Crystal  Space group  System  Functional  Isotropic surface stress f (tensile positive) [N/m]
orthorhombic Ca-Ag-Au compound Ca3Ag2Au9(112) slab  #71  -  ML-r2SCAN  1.17
triclinic thallium palladium fluoride (TlPdF5)  #2  (001) face  ML-r2SCAN  0.33
Nb8C2N3  P1  (110) surface  ML-r2SCAN  1.24
monoclinic bismuth tin gallium selenide (BiSnGaSe4)  #4  (001) face  ML-r²SCAN+rVV10  0.11
YAg  P4/mmm  (101) surface  ML-r2SCAN  1.04
cubic rubidium silver zirconium selenide (RbAg3ZrSe4)  #215  (331) face  ML-r²SCAN+rVV10  0.09
Zn3Si  Pmmn  (001) surface  ML-r2SCAN  1.19
SrCaCuO3  C2/m  (100) surface  ML-r2SCAN  2.41
Ti5Pd2  P63/mmc  (10-11) surface  ML-r2SCAN  1.58
orthorhombic Y-Rh-Ga compound YRhGa2(001) slab  #71  -  ML-r2SCAN  0.95
CsNiCuP2  I-4m2  (100) surface  ML-r2SCAN  0.15
tetragonal CaFeSbF(001) slab  #129  -  ML-r2SCAN  -0.35
orthorhombic Th-Pd compound ThPd5(021) slab  #65  -  ML-r2SCAN  1.63
tetragonal calcium ruthenium oxide (Ca2RuO4)  #142  (101) face  ML-r2SCAN  0.26
cubic Ni-Ru-Al compound Ni2RuAl(110) slab  #216  -  ML-r2SCAN  2.86
hexagonal terbium cobalt iodide (Tb2Co2I)  #194  (10-10) face  ML-r²SCAN+rVV10  0.33
monoclinic zirconium titanium carbide (Zr2TiC2)  #15  (131) face  ML-r2SCAN  2.26
hexagonal zirconium aluminum carbide (Zr6Al5C9)  #194  (10-11) face  ML-r2SCAN  0.81
MgZnTe2  P-4m2  (001) surface  ML-r²SCAN+rVV10  -0.19
Rb3AsSe4  Pnma  (001) surface  ML-r²SCAN+rVV10  0.16
KYbO2  R-3m  (10-11) surface  ML-r2SCAN  0.27
ZnTm2O4  Pnma  (100) surface  ML-r2SCAN  -0.66
orthorhombic gold arsenide (Au5As2)  #72  (211) face  ML-r2SCAN  1.23
orthorhombic lanthanum thulium indium oxide (La4TmIn3O12)  #19  (100) face  ML-r2SCAN  0.58
orthorhombic calcium indium boride (Ca2In5B4)  #69  (001) face  ML-r2SCAN  0.76
monoclinic indium fluoride (In2F)  #12  (110) face  ML-r2SCAN  0.26
AcCa2Ga4  Immm  (001) surface  ML-r2SCAN  0.68
monoclinic LaSBr(001) slab  #14  -  ML-r²SCAN+rVV10  0.47
monoclinic strontium tantalum silicide (SrTa11Si24)  #5  (11-1) face  ML-r2SCAN  1.47
tetragonal Ag-Zn compound Ag2Zn5(310) slab  #127  -  ML-r2SCAN  1.76
hexagonal lanthanum iridium oxide (La5Ir3O12)  #189  (10-10) face  ML-r2SCAN  0.49
monoclinic scandium iridium carbide (Sc7IrC16)  #11  (001) face  ML-r2SCAN  1.13